Predictions of a model fitted to DFT.

| compound | functional | predicted band gap Eg of MgS0.75Te0.25 [eV] |
|---|---|---|
| MgS1−xTex (x = 0.25)/In0.8125Al0.125Ga0.0625As, strained to InP (001) | ML-HSE06 + spin-orbit coupling | 3.09 |